Surrogate-model predictions:

Within ML-r²SCAN, LiCd2GaAu2S7 (P3m1, trigonal) is found to have an average electron effective mass of 0.34 m_0.